Surrogate-model predictions for materials that may not exist (not simulated directly)

ML-r2SCAN run on monoclinic La4YN4 (lanthanum yttrium nitride) (C2/m) finished: elastic constant (C12) = 52 GPa
ML-r2SCAN run on orthorhombic LaCaRh2In4 intermetallic (Amm2) finished: elastic constant (C12) = 82 GPa
ML-r2SCAN run on ScRuZn (I4mm) finished: elastic constant (C12) = 101 GPa
ML-r2SCAN run on cubic CuHf4Se8 (copper hafnium selenide) (F-43m) finished: elastic constant (C12) = 37 GPa
ML-r²SCAN+U run on monoclinic Zr5TaO12 (zirconium tantalum oxide) (C2/m) finished: elastic constant (C12) = 118 GPa
ML-r2SCAN run on monoclinic Sr2Cu4ZnSb3 (strontium copper zinc antimonide) (C2/m) finished: elastic constant (C12) = 39 GPa
ML-r2SCAN run on tetragonal AgBNi2O4 (I-42m) finished: elastic constant (C12) = 150 GPa
ML-r2SCAN run on cubic Fe6Be2N (iron beryllium nitride) (Fm-3m) finished: elastic constant (C12) = 166 GPa
ML-r2SCAN run on monoclinic MnPd3Pt4 intermetallic (C2/m) finished: elastic constant (C12) = 183 GPa
ML-r2SCAN run on tetragonal La2VIn2B4 (lanthanum vanadium indium boride) (I4/mmm) finished: elastic constant (C12) = 47 GPa
ML-r2SCAN run on orthorhombic ordered Sr0.5Ca0.5Si (Amm2) finished: elastic constant (C12) = 27 GPa
ML-r2SCAN run on triclinic As9Be6O30RbTl2 (P1) finished: elastic constant (C12) = 24 GPa
ML-r²SCAN+U run on cubic BeMnFe4O8 (beryllium manganese iron oxide) (F-43m) finished: elastic constant (C12) = 147 GPa
ML-r²SCAN+rVV10 run on Rb4Hf2CoAg4GeS12 (C2) finished: elastic constant (C12) = 19 GPa
ML-r2SCAN run on hexagonal AlSn2 intermetallic (P6_222) finished: elastic constant (C12) = 46 GPa
ML-r2SCAN run on triclinic O21PbPtSr6Ti6 (P-1) finished: elastic constant (C12) = 104 GPa